Within ML-r2SCAN, rhombohedral potassium zirconium selenide KZrSe2 [R-3m, rhombohedral] is found to have an imaginary dielectric function ε2 (interband only) at 5 eV of 5.92.
Within ML-r2SCAN, tetragonal Ca-Pd-In-Ag compound Ca2Pd4InAg3 [P-4m2, tetragonal] is found to have an imaginary dielectric function ε2 (interband only) at 5 eV of 4.02.
tetragonal Y-Zn-Cu compound YZn2Cu4 [I4/mmm, tetragonal] was studied in ML-r2SCAN, where its imaginary dielectric function ε2 (interband only) at 5 eV equals 6.28.
Within ML-r2SCAN+rVV10, orthorhombic Bi3GeTe2 [Immm, orthorhombic] is found to have an imaginary dielectric function ε2 (interband only) at 5 eV of 1.39.